Surrogate-model predictions

We ran ML-predicted HSE06 on Bi on Si's site next to interstitial Cl in diamond cubic Si (Fd-3m) and found that its binding energy (positive if they attract) (Bi_Si(+1) + Cl_i(+1) → Bi_Si–Cl_i(+2)) is -0.37 eV.
When a substitutional tin impurity next to a substitutional sodium impurity in Ge is calculated with ML-predicted HSE06, the binding energy (positive if they attract) (Na_Ge(-1) + Sn_Ge(0) → Na_Ge–Sn_Ge(-1)) is 0.38 eV.
We ran ML-predicted HSE06 on O on N's site next to Y on Ga's site in wurtzite GaN (P63mc) and found that its binding energy (positive if they attract) (O_N(+1) + Y_Ga(0) → O_N–Y_Ga(+1)) is 0.45 eV.
We ran estimated HSE06 on sodium at an interstitial site next to an antimony-on-yttrium substitution in cubic Y₂O₃ (No. 206) and found that its binding energy (positive if they attract) (Sb_Y(-2) + Na_i(-1) → Sb_Y–Na_i(-3)) is 1.16 eV.